K3O4Sb (space group #13); ML-r2SCANh (remark: without LO-TO splitting); highest Γ-point phonon frequency: 649 cm^-1
O2Sc2Te (space group #71), Zr incorporated on the Sc sublattice (Zr_Sc); ML-r2SCAN with HSE06 band edges (remark: further charges may be stable); (0/-) defect level above the top of the valence band: 1.7 eV
Br3Cl3RbTa (space group #182); ML-r2SCAN+rVV10; predicted VBM–CBM gap: 2.4 eV
Zn2GeTe3 (space group R3m), temperature: 300; ML-r2SCAN+rVV10; directionally averaged lattice thermal conductivity κl at room temperature for a monoisotopic composition (Peierls–Boltzmann equation, r2SCAN): 2.8 W/m-K
Ga2La3Pt7 (space group #166); ML-DFT-r2SCAN; heat of formation: -1.1 eV per atom
Os2B (space group P3m1), Os migration by the vacancy mechanism, path: the easiest; ML-r2SCAN on a learned potential's paths; migration barrier: 2.9 eV
Fm-3m BaF2(111) on Fd-3m Ge(111), fit 2; ML-r2SCAN+rVV10 with HSE06 band edges; valence band discontinuity ΔEv (positive if higher in BaF2): -5.5 eV
F6Fr2Zn (space group #225); ML-DFT-HSE06; predicted VBM–CBM gap: 1.8 eV
non-crystalline Hf0.92Si0.08O0.8N0.8; ML-r2SCAN+rVV10 (remark: a learned potential made the glass); per-atom formation energy: -2.6 eV per atom
Pd3Al on a SiO2 substrate; ML-DFT-r2SCAN (remark: a learned potential made the glass; this method failed a lab check); Φm,eff: 4.5 eV
C8Co2N8W (space group #140), interchange of one Co atom and one W atom, charge: 0; ML-DFT-r2SCAN; antisite pair formation energy (nearby sites): 2.9 eV
amorphous Si73Ni27 oxide; ML-r2SCAN with HSE06's shift (remark: a learned potential made the glass; this method failed a lab check); predicted optical gap E_opt from Tauc extrapolation: 5.3 eV
Sc2AlCr2F15 (space group R-3); ML-DFT-r2SCAN; bulk modulus K: 30 GPa
ordered Ba1.5Sr0.5Mo3Se3.5S4.5 (space group #65); ML-r2SCAN and r2SCAN+rVV10; ε(0): 15
FeRu3 (space group #194), (0001) surface plane; ML-DFT-r2SCAN; E_vac − EF: 4.9 eV
Cr3Rh on an Al2O3 substrate; ML-DFT-r2SCAN (remark: a learned potential made the glass); work of separation with slabs frozen at the interface geometry: 2.1 J/m^2
bilayer CaGa2S4; ML-r2SCAN+rVV10 (remark: this method failed a lab check); energy per unit area required to separate the layers: 0.29 J/m^2
NaICl4 (sodium tetrachloroiodate) (space group #15); ML-r2SCAN+rVV10; hole effective mass mh*: 6 mₑ
CGeMgO5 (space group #1); ML-r2SCAN+rVV10; predicted VBM–CBM gap: 3.8 eV
In0.1875Ga0.8125As0.625Sb0.375/InP heterostructure on a (110) GaAs0.4375Sb0.5625 substrate; ML-HSE06 + spin-orbit coupling (remark: this method failed a lab check); valence band discontinuity ΔEv (positive if higher in In0.1875Ga0.8125As0.625Sb0.375): 0.8 eV
LiRu7Rh4 (space group P3m1); ML-DFT-r2SCAN; Drude plasma frequency: 5.7 eV
amorphous Sn73As16Ge11 oxide; ML-r2SCAN+rVV10 (remark: a learned potential made the glass); per-atom formation energy: -1.7 eV per atom
Li5SbS5 (space group C2/m); ML-DFT-r2SCAN; ε(0): 25
CaCrMoO4 (space group #59); ML-DFT-HSE06; electronic part of the relative permittivity (εel): 4.8
GaLa6Te5 (space group #12); ML-r2SCAN+rVV10; heat of formation: -1.7 eV per atom
BaSnO3/BaHfxTi1−xO3 (x = 0.25) heterostructure on a (001) BaSnO3 substrate; an ML model of a dielectric-dependent hybrid + spin-orbit coupling (remark: this method failed a lab check); conduction band discontinuity ΔEc (positive if higher in BaHf0.25Ti0.75O3): 0.8 eV
amorphous Sr37As33Sc30 oxynitride with 22% N; an ML model of a learned potential; mass density (ρ): 4.2 g/cm^3
NiMoO4 (nickel molybdate) (space group #152), (10-12) surface plane; ML-DFT-r2SCAN; VBM depth below vacuum: 7.4 eV
Br4Ga (space group #1); ML-r2SCAN+rVV10; predicted VBM–CBM gap: 2.3 eV
As2S3Sc4 (space group #12); ML-r2SCAN+rVV10; modulus of elasticity in shear: 47 GPa
IrSn2/CdZnTe2(001) stack; ML-DFT-r2SCAN; interfacial energy per unit area (γ_int): 0.8 J/m^2
HKO8P2Ti (space group #7); ML-r2SCAN+U; modulus of elasticity in shear: 32 GPa